% Zn0.42Mn2.58O4: ML-estimated band gap = 1.64 eV
mercury gallium telluride -> ML-estimated bandgap: 1.39 eV
Cs2AgLu(IBr2)2 features an ML-estimated band-gap energy of 3.61 electronvolts.
If I recall correctly, LiSi₃As₃ has an ML-estimated band gap of 1.99 eV.
Per our discussion, CdGa₂Se₃Te has an ML-estimated band gap of 2.3 eV.
Sample: Hg₀.₉Mg₀.₁S₂. Known ML-estimated E_g: 2.97 eV.
CaGa₁.₈Al₀.₂Se₄ (RT): ML-estimated band gap = 2.67 electron-volts
The room-temperature ML-estimated bandgap of Si₀.₂₅Ti₀.₇₅S₂ comes to 1.53 electron volts.